Surrogate-model predictions

Crystal	Theory	Remark	Work of separation [J/m²]
SnF₃(100) covered by Zr₅Te₆(101̄1)	ML-predicted r²SCAN+rVV10	this method failed a lab check: work of separation	0.5
Im-3m Fe(100) on Fd-3m Si(111)	ML-predicted r²SCAN+rVV10	this method failed a lab check: work of separation	4.1
KN₃(100) covered by Pt(110)	ML-predicted r²SCAN+rVV10	this method failed a lab check: work of separation	0.9
interface between Nb(110) and CrB-type YSi(111)	ML-predicted r²SCAN+rVV10	this method has passed no lab check, and failed one on pairs that react	2.9
Fm-3m Ir(111) on Pnma GeSe(100)	ML-predicted r²SCAN+rVV10	this method failed a lab check: work of separation	2
GaAs(100) covered by Zr₂InN(0001)	ML-predicted r²SCAN+rVV10	this method failed a lab check: work of separation	3.1
Fm-3m Ca(110) on Fd-3m YPt2(100)	ML-predicted r²SCAN+rVV10	-	2.4
NiPS₃(001) covered by ZrRh₃(111)	ML-predicted r²SCAN+rVV10	this method failed a lab check: work of separation	1.8
CaZn₂As₂(0001) covered by Ta₃AlC₂(0001)	ML-predicted r²SCAN+rVV10	this method failed a lab check: work of separation	2.5
P-43m Cu3TaTe4(110) on P4mm BaTiO3(110)	ML-predicted r²SCAN+rVV10	-	0.7
Pm-3m TiRu(100) on I4/mcm Ba3TiS5(001)	ML-predicted r²SCAN+rVV10	this method failed a lab check: work of separation	1.4
CaCO₃(0001) covered by Al(111)	ML-predicted r²SCAN+rVV10	this method failed a lab check: work of separation	0.5
CoSi(110) covered by WC(101̄0)	ML-predicted r²SCAN+rVV10	-	3.4
Zr₅Ge₃(101̄0) covered by BaMoO₃(110)	ML-predicted r²SCAN+rVV10	-	2.7
Ca₃BN₃(110) covered by Nb₃Te(100)	ML-predicted r²SCAN+rVV10	this method failed a lab check: work of separation	2.1
Zr₃AlN(010) covered by Os(0001)	ML-predicted r²SCAN+rVV10	-	5
SrMg(100) covered by Dy(101̄0)	ML-predicted r²SCAN+rVV10	-	1.6
SrN₂O₆(100) covered by RbBr(100)	ML-predicted r²SCAN+rVV10	-	0.2
CaHI(001) covered by ZrTe(112̄0)	ML-predicted r²SCAN+rVV10	this method failed a lab check: work of separation	0.3
I4/mmm Y2BiO2(101) on R-3m Bi(0001)	ML-predicted r²SCAN+rVV10	-	0.5
Fd-3m LaRu2(110) on Fm-3m Co2MnGa(110)	ML-predicted r²SCAN+rVV10	-	3.9
ZnO(101̄0) covered by LaZn(100)	ML-predicted r²SCAN+rVV10	this method failed a lab check: work of separation	2
Fm-3m GeTe(100) on R-3m RbDyS2(0001)	ML-predicted r²SCAN+rVV10	-	0.2
interface between Mg(0001) and M′-fergusonite-type YTaO₄(1̄11)	ML-predicted r²SCAN+rVV10	this method failed a lab check: a work of adhesion's change between two substrates	0.7